Estimated by a model fitted to DFT

Compound; Functional; Work of separation [J/m²]
TiRe (111)/Ta5N6 (0001) interface; ML-predicted r2SCAN+rVV10; 4.19